Estimated by a model fitted to DFT

surrogate r2SCAN+rVV10 gives the P213 PtAl(110)/P63/mmc Cr2AlC(0001) interface a work of separation W_sep of 3.86 J/m^2.
surrogate r2SCAN+rVV10 gives the Pnma Ni2Si(101)/R-3 BiI3(01-12) interface (remark: this method failed a lab check: work of separation) a work of separation W_sep of 1.14 J/m^2.
surrogate r2SCAN+rVV10 gives the Pnma Co2Si(100)/P63/m Nb3Te4(10-10) interface a work of separation W_sep of 2.43 J/m^2.
surrogate r2SCAN+rVV10 gives P-62m Pd2Si(10-10) on P63mc AlN(11-20) (remark: this method failed a lab check: work of separation) a work of separation W_sep of 1.97 J/m^2.
surrogate r2SCAN+rVV10 gives P6/mmm ScB2(10-11) on P6/mmm MgB2(10-11) a work of separation W_sep of 4.7 J/m^2.
surrogate r2SCAN+rVV10 predicts that the Fm-3m LaMg3(100)/P63/mmc Tc(10-10) interface has a work of separation W_sep of 2.85 J/m^2.
surrogate r2SCAN+rVV10 gives a Sc(0001) coating on FeSi-type RhSi(110) (remark: this method has passed no lab check, and failed one on pairs that react) a work of separation W_sep of 3.72 J/m^2.
surrogate r2SCAN+rVV10 gives the I4/mmm Hf3Te2(001)/4H SiC(11-20) interface (remark: this method failed a lab check: work of separation) a work of separation W_sep of 0.68 J/m^2.
surrogate r2SCAN+rVV10 predicts that a Sn(100) coating on C40-type NbSi2(0001) (remark: this method has passed no lab check, and failed one on pairs that react) has a work of separation W_sep of 1.86 J/m^2.
surrogate r2SCAN+rVV10 predicts that Pmmn CuTe(001) on Fm-3m PbSe(100) (remark: this method failed a lab check: work of separation) has a work of separation W_sep of 0.31 J/m^2.
surrogate r2SCAN+rVV10 gives R-3m NaN3(01-12) on P-31m PbSb2O6(10-12) a work of separation W_sep of 0.64 J/m^2.
surrogate r2SCAN+rVV10 predicts that Pnma TiB(001) on Fm-3m Pt(100) has a work of separation W_sep of 5.67 J/m^2.
surrogate r2SCAN+rVV10 predicts that a RuAl(110) coating on B-ended aluminium diboride-type NbB2(0001) (remark: this method has passed no lab check, and failed one on pairs that react) has a work of separation W_sep of 4.31 J/m^2.
surrogate r2SCAN+rVV10 gives the P4/mbm V3B2(201)/P6/mmm LaGa2(10-11) interface a work of separation W_sep of 2.77 J/m^2.
surrogate r2SCAN+rVV10 gives an Y(0001) coating on B-type pentoxide-type Ta2O5(110) (remark: this method failed a lab check: a work of adhesion's change between two substrates) a work of separation W_sep of 2.63 J/m^2.
surrogate r2SCAN+rVV10 gives the P4/mmm NbIr(101)/R-3c IrF3(0001) interface (remark: this method failed a lab check: work of separation) a work of separation W_sep of 3.46 J/m^2.